ML-r²SCAN + spin-orbit coupling gives Ti₃Si₂Sb₄Pb₃O₁₉ (C2) a spin-splitting energy ΔE (CB) of 3.0 meV.
ML-r²SCAN + spin-orbit coupling predicts that CuSb5Se8 (P1) has a spin-splitting energy ΔE (CB) of 68.3 meV.
ML-r²SCAN + spin-orbit coupling gives AgIn₂Se₃I (Cm) a spin-splitting energy ΔE (CB) of 0.3 meV.
ML-r²SCAN + spin-orbit coupling predicts that Ca₃Ge₂B₆O₁₆ (P1̄) has a spin-splitting energy ΔE (CB) of 0.0 meV.
ML-r²SCAN + spin-orbit coupling gives Cs₄Sb₂O₇ (P6₃/mmc) a spin-splitting energy ΔE (CB) of 0.0 meV.
ML-r²SCAN + spin-orbit coupling predicts that CaYNS (C2/m) has a spin-splitting energy ΔE (CB) of 0.0 meV.
ML-r²SCAN + spin-orbit coupling gives Sr6Ge2NF (Fm-3m) a spin-splitting energy ΔE (CB) of 0.0 meV.
ML-r²SCAN + spin-orbit coupling gives CsNa(BH₄)₂ (R3̄m) a spin-splitting energy ΔE (CB) of 0.0 meV.
ML-r²SCAN + spin-orbit coupling predicts that Na₂MgRhF₇ (Imma) has a spin-splitting energy ΔE (CB) of 0.0 meV.
ML-r²SCAN + spin-orbit coupling predicts that C₁₆H₁₆CdN₆O₈ (P1̄) has a spin-splitting energy ΔE (CB) of 0.0 meV.
ML-r²SCAN + spin-orbit coupling predicts that C₁₂H₂₈N₆NiO₆ (P1̄) has a spin-splitting energy ΔE (CB) of 0.0 meV.
ML-r²SCAN + spin-orbit coupling predicts that SrSn3F8 (R-3m) has a spin-splitting energy ΔE (CB) of 0.0 meV.